{"compound": "Mg2O3", "space_group": "R-3, rhombohedral", "method": "ML-r2SCAN meta-GGA", "remark": "without LO-TO splitting", "maximum zone-center phonon frequency (no LO-TO splitting) [cm^-1]": 837}
{"compound": "CaZr(AsO4)2", "space_group": "I-4m2", "method": "ML-r2SCAN meta-GGA", "hole effective mass m_h* [m_e]": 3.09}
{"compound": "Co3MnGe2", "space_group": "Pmma, orthorhombic", "method": "ML-r2SCAN+rVV10", "shear modulus [GPa]": 77}
{"compound": "Ba8Sr4La2Mn4Bi9O6", "space_group": "Amm2", "method": "ML-r2SCAN+rVV10", "estimated bandgap [eV]": 0.00}
{"compound": "AuYCa2", "space_group": "P4mm, tetragonal", "method": "ML-r2SCAN meta-GGA", "estimated bandgap [eV]": 0.00}
{"compound": "Zr2V2CoTcO12", "space_group": "Cmmm", "method": "ML-r2SCAN+U", "hole effective mass m_h* [m_e]": 3.7}
{"compound": "bilayer RhAs2S7", "method": "ML-r2SCAN+rVV10", "remark": "this method failed a lab check", "work of separation W_sep [J m⁻²]": 0.275}
{"compound": "Y6Mg23H", "space_group": "Fm-3m", "method": "ML-r2SCAN meta-GGA", "estimated bandgap [eV]": 0.00}